AlScBi2Y4S12 (space group C2/c) by ML-DFT-HSE06 → ΔE_f -1.64 eV atom⁻¹
La2Fe3Ni (space group P63/mmc), (10-11) surface by ML-DFT-r2SCAN → work function φ 2.59 eV